A fitted model's guesses for real and hypothetical materials (not simulated directly)

| Crystal | Space group | Case | Theory | Remark | Result |
|---|---|---|---|---|---|
| Ta2O5(111) (B-type pentoxide type)–Ni(001) interface | - | - | ML-r2SCAN+rVV10 with HSE06 band edges | - | barrier height ΦBn 1.11 eV |
| LaCu2In | Fm-3m | - | ML-r2SCAN | - | mean linear CTE at 300 K 21.3 ppm/°C |
| HfZnCuGa | F-43m | - | ML-r2SCAN | - | intraband plasma frequency 4.98 eV |
| TiCaCl6 | R3 | - | ML-r2SCAN+rVV10 | - | predicted band gap 2.55 eV |
| ScPd2Al | P4/mmm | (111) surface | ML-r2SCAN | - | electron work function 4.02 eV |
| BaLaAuTeSe2 | Cmcm | N_Te center | ML-DD-RSH-CAM | further charges may be stable | (0/−) CTL above the VBM 0.15 eV |
| a-GaMgOxNy (Ga:Mg = 80:20, O:N = 89:11) | - | - | ML-HSE06 | a learned potential made the glass | predicted Eg (with band tails) 3.61 eV |
| ScIr | P4/mmm | (110) surface | ML-PBEsol | - | electron work function 4.24 eV |
| Al0.25Ga0.75Sb/InAs0.8125Sb0.1875 heterojunction, strained to GaAs (001) | - | - | ML-HSE06+SOC | this method failed a lab check | conduction band offset ΔEc (positive if lower in Al0.25Ga0.75Sb) -0.67 eV |
| a-Ge24Se31Te45 | - | - | ML-r2SCAN+D3 | a learned potential made the glass | formation energy -0.03 eV atom⁻¹ |
| LiSiSn6 | P4/mmm | - | ML-r2SCAN | - | predicted band gap 0.00 eV |
| InAs/In0.375Ga0.625As on InP(001) | - | - | ML-HSE06+SOC | this method failed a lab check | conduction band offset ΔEc (positive if lower in InAs) 0.18 eV |
| antifluorite Rh2P(110) on zinc-blende CdO(110) | - | - | ML-r2SCAN+rVV10 | this method failed a lab check | work of separation 1.79 J/m^2 |
| Sb2H2Br3F | P3m1 | - | ML-r2SCAN+rVV10 | - | predicted band gap 2.28 eV |
| Co2ZnGe2 | P-3m1 | (0001) surface | ML-RPBE | - | DFT-RPBE adsorption energy E_ads of H -0.16 eV |
| a-Si0.47Ta0.41Sc0.06Sr0.06O2.115 | - | - | ML-HSE06 | a learned potential made the glass | predicted Eg (with band tails) 5.07 eV |
| NaLa3In2Se8 | I-42d | (211) facet, from the bulk band edges | ML-HSE06 | - | VBM depth below vacuum 5.87 eV |
| a-B–C–N–H (78 at.% B, 9 at.% C, 4 at.% N and 9 at.% H, mass density 2.025 g cm⁻³) | - | - | ML-r2SCAN | a learned potential made the glass | low-frequency dielectric constant 12.9 |
| NaAlF4 | I4/mcm | - | ML-r2SCAN | - | E_f -3.61 eV atom⁻¹ |
| Ti4Co3Pd2Pt3 | R-3m | - | ML-r2SCAN | - | bulk modulus B0 191 GPa |
| LiAu3 | I4/mmm | (310) facet | ML-r2SCAN | - | H adsorption energy (r2SCAN) -0.03 eV |
| hexagonal MoC(11-20)/rhombohedral YOF(0001) stack | - | - | ML-r2SCAN+rVV10 with HSE06 band edges | this method failed a lab check | barrier height ΦBn 2.46 eV |
| BeN6O14 | Fdd2 | - | ML-r2SCAN | - | bulk modulus B0 11.6 GPa |
| AcMo(PO4)2 | P-3 | neutral O vacancy, O-rich | ML-r2SCAN | - | defect formation energy 4.77 eV |
| VMoIrPt | Pmmm | - | ML-r2SCAN | - | predicted band gap 0.00 eV |
| Pt2BAs7F24 | Pm | (031) facet | ML-r2SCAN+rVV10 | - | surface energy γ 0.14 J/m^2 |
| Mg3Zn2 | P42/mnm | - | ML-r2SCAN | - | shear modulus of elasticity 26.1 GPa |
| a-HfAlOxNy (Hf:Al = 59:41, O:N = 44:56) | - | - | ML-r2SCAN with HSE06's shift | a learned potential made the glass; this method failed a lab check | predicted Tauc optical gap 3.46 eV |
| Na4LiAg3I8 | P21 | - | ML-r2SCAN+rVV10 | - | bulk modulus B0 18.0 GPa |
| Pb(001) on WO3(001) (monoclinic tungsten trioxide structure) | - | - | ML-r2SCAN+rVV10 with HSE06 band edges | - | barrier height ΦBn 0.26 eV |
| Sn4As3 on AlGaN2(000-1) | - | - | ML-r2SCAN with HSE06 band edges | this method failed a lab check | barrier height ΦBn 2.20 eV |
| Ca2Ni2Ga | Immm | - | ML-r2SCAN | - | predicted band gap 0.00 eV |